To the reader: each result here is what a machine-learned model estimates the named functional would give, not a calculation or measurement. Some random noise has been added.

Evaluating the binding energy (positive if they attract) (between neutral defects) for Pt at an interstitial site neighboring a S atom occupying a C lattice site in 4H-CSi (P6$_3$mc, No. 186) with ML-predicted HSE06 gives 1.4 eV.
As for Sb on Zn's site next to interstitial Na in zinc-blende ZnS (F-43m), the complex binding energy (neutral pair from neutral constituents, energy released on pairing) with ML-predicted HSE06 comes out at 1.1 eV.
Here the Eb (isolated defects minus complex) for neutral pair from neutral constituents for the Zr_i–Si_Ge pair in α-quartz GeO2 (P3121, no. 152) is given by ML-predicted HSE06 as 0.67 eV.
For a single Cu adatom and an extra Fe atom on the monolayer side by side in ML WS2, ML-predicted HSE06 gives the binding energy (separated minus paired, all defects neutral) as 1.17 eV.
The ML-predicted HSE06 prediction for the binding energy (positive if they attract) (between neutral defects) of a vacancy of Ti next to Sn on Ti's site in rutile TiO2 (P42/mnm) is about -0.2 eV.
Our ML-predicted HSE06 estimate of the E$_{bind}$ (positive if bound) for neutral defects for a N atom occupying a P lattice site adjacent to a Zr atom occupying an In lattice site in zincblende indium monophosphide is 0.8 eV.
The short answer is that the ML-predicted HSE06 binding energy of the complex for neutral defects (energy cost of separating the pair) for the complex formed by a missing W atom and a vanadium dopant on a W site in 2H-tungsten(IV) sulfide (P6<sub>3</sub>/mmc) is 0.2 eV.
Checked the ML-predicted HSE06 association energy for neutral pair from neutral constituents (energy released on pairing) for a gold atom occupying a hafnium lattice site paired with a niobium atom occupying a silicon lattice site (AuHf–NbSi) in hafnon (hafnium orthosilicate) and got about 4.92 eV.
When the (Sb_{Ga} + Li_{Zn}) complex in GaInO₄Zn (P2/m, an ordered alloy) is treated with ML-predicted HSE06, the Eb (neutral defects, positive if bound) is about 3.6 eV.
With ML-predicted HSE06, the binding energy (positive if they attract) (between neutral defects) for the N-C pair (N_{As}–C_{As}) in zinc-blende gallium arsenide is about -0.07 eV.
For the binding energy (neutral pair from neutral constituents, energy cost of separating the pair) of Cu$_{\mathrm{i}}$-Si$_{\mathrm{O}}$ in wurtzite ZnO, ML-predicted HSE06 yields 1.9 eV.
The binding energy (isolated defects minus complex) for neutral pair from neutral constituents that ML-predicted HSE06 assigns to a defect pair of Ag substituting for Hf and B at an interstitial site in monoclinic hafnia is 5.9 eV.
Within ML-predicted HSE06, the association energy for neutral defects (energy released on pairing) for the Si_As–P_As center in zincblende AlAs (F-43m) comes to about -0.23 eV.
Turning to Se on O's site next to interstitial Zn in anatase TiO2 (I41/amd), the ML-predicted HSE06 complex binding energy (neutral defects, positive = bound) amounts to 0.0 eV.
